Calculated results with some random noise added

According to approximate hybrid DFT (HSE06), a fluorine substitutional on oxygen paired with a niobium substitutional on zirconium in monoclinic zirconium oxide (P21/c, monoclinic) has an E_bind for F_O^• + Nb_Zr^× ⇌ (F_O–Nb_Zr)^• (isolated defects minus complex) of 0.16 eV.